These calculated values have been blurred a little, so none is exact

compound & symmetry & case & theory & remark & result \\
\hline
alpha-Al2O3 & R-3c & F on O's site next to Mg on Al's site & approximate HSE06 hybrid DFT & - & transition level (0/-2) above E_v 8.24 eV \\
monoclinic HfO₂ & - & Sc_Hf–W_Hf pair & approximate HSE06 hybrid DFT & - & E_bind (Sc_Hf⁰ + W_Hf⁺² → (Sc_Hf–W_Hf)⁺², energy cost of separating the pair) 0.57 eV \\
GaAs & - & As_Ga–As_Ga pair & approximate HSE06 hybrid DFT & the host may rearrange around As_Ga–As_Ga(0); at or just beyond a band edge in HSE06 & transition level (0/-2) above E_v 2.33 eV \\
Si₂N₂O & No. 36 & O_N–Vac_N pair & approximate HSE06 hybrid DFT & - & double acceptor level (-1/-2) above E_v 5.43 eV \\
AlN & - & Zn_Al–Hᵢ pair & approximate HSE06 hybrid DFT & - & E_bind (Zn_Al⁰ + Hᵢ⁺¹ → (Zn_Al–Hᵢ)⁺¹, energy cost of separating the pair) 0.97 eV \\
β-Ga₂O₃ & No. 12 & Li_Ga–Zn_Ga pair & approximate HSE06 hybrid DFT & - & double acceptor level (-1/-2) above E_v 1.43 eV \\
Ge & - & C_Ge–N_Ge pair & approximate HSE06 hybrid DFT & - & E_bind (E_F = E_v + E_g/2, energy cost of separating the pair) 0.65 eV \\
HfZrO4 & Pc & F on O's site next to a vacancy of O, an ordered alloy & approximate HSE06 hybrid DFT & - & E_bind (Fermi level at the host's own trapped hole's level, energy cost of separating the pair) 0.27 eV \\
diamond (C) & - & B_C–Si_C pair & approximate HSE06 hybrid DFT & - & E_bind (p-type limit, E_F = E_v, energy cost of separating the pair) 0.51 eV \\
InP & - & O_P–Se_P pair & approximate HSE06 hybrid DFT & the host may rearrange around O_P–Se_P(0) & transition level (+2/0) above E_v 0.5 eV \\
α-quartz SiO₂ & No. 154 & migration of the phosphorus interstitial, -1 charge state & approximate r2SCAN meta-GGA & - & migration barrier E_m in the [0 0 1] direction 1.34 eV \\
hexagonal BN & No. 194 & migration of the vanadium interstitial, +2 charge state, unpaired electrons: 3 & approximate HSE06 hybrid DFT & - & migration energy for two-dimensional diffusion in the (0 0 1) plane 1.61 eV \\